{"compound": "CdGaAsSe", "space_group": "R3m, No. 160", "method": "ML-r2SCAN", "average lattice thermal conductivity κ_L at room temperature without isotope scattering (Boltzmann transport equation, r2SCAN) [W m⁻¹ K⁻¹]": 9.2}
{"compound": "Pd3Sr/a-ZrO2", "method": "ML-r2SCAN", "remark": "a learned potential made the glass; this method failed a lab check", "eWF [eV]": 4.06}
{"compound": "calcium fluorochloride (CaClF)", "space_group": "P4/nmm, No. 129", "method": "ML-r2SCAN", "average lattice thermal conductivity κ_L at room temperature without isotope scattering (Boltzmann transport equation, r2SCAN) [W m⁻¹ K⁻¹]": 3.5}
{"compound": "zinc gallium telluride (ZnGa2Te4)", "space_group": "I-4, No. 82", "system": "point defect Au_Ga", "method": "ML-HSE06", "remark": "further charges may be stable", "acceptor ionization energy (0/-) [eV]": 0.43}
{"compound": "intermetallic Ca3NdCd4", "space_group": "R-3m, No. 166", "method": "ML-r2SCAN", "shear modulus [GPa]": 21.4}
{"compound": "ZnSe(110)/Nb3Os interface", "method": "ML-r²SCAN with HSE06 band edges", "remark": "this method failed a lab check", "electron barrier height [eV]": 0.68}
{"compound": "intermetallic WMn4Sn4(110) surface", "space_group": "C2/m, No. 12", "method": "an ML model of the study of adsorption in HSE06 (starting from r²SCAN's structures)", "H adsorption energy (HSE06) [eV]": -0.55}
{"compound": "interface of In0.25Al0.75As0.375P0.625 with AlxGa1−xAs (x = 0.4375), coherently strained to (001)-oriented GaAs", "method": "ML-HSE06 + spin-orbit coupling", "remark": "this method failed a lab check", "conduction band step from In0.25Al0.75As0.375P0.625 to Al0.4375Ga0.5625As [eV]": 0.33}
{"compound": "intermetallic Zr3Ni3RhAu2", "space_group": "P4_2/nmc, No. 137", "method": "ML-r2SCAN", "estimated energy band gap [eV]": 0.00}
{"compound": "calcium thorium iron germanide (CaThFe4Ge4)", "space_group": "P4/mmm, No. 123", "method": "ML-r2SCAN", "shear modulus [GPa]": 49}
{"compound": "scandium platinum nitride (Sc3PtN)", "space_group": "Pnma, No. 62", "method": "ML-PBEsol", "bulk resistivity at room temperature [micro-ohm cm]": 83}
{"compound": "Be2Tl4SnPbS8", "space_group": "I-42m, No. 121", "method": "ML-HSE06 with spin-orbit coupling where it matters, over all directions", "conduction-band effective mass [m₀]": 0.42}
{"compound": "P-6m2 MoC(10-10) on Pm-3m NbIr3(111)", "method": "ML-r²SCAN+rVV10", "remark": "this method failed a lab check", "W_sep [J m-2]": 5.61}
{"compound": "Nb4SnB2P", "space_group": "P-6m2", "method": "ML-r2SCAN", "unscreened plasma frequency [eV]": 3.68}
{"compound": "two-layer AcS2Se slab", "method": "ML-r²SCAN+rVV10", "remark": "this method failed a lab check", "work of separation W_sep [J m-2]": 0.337}
{"compound": "intermetallic Co4Pb3", "space_group": "I-4, No. 82", "method": "ML-r2SCAN", "bulk modulus B [GPa]": 71}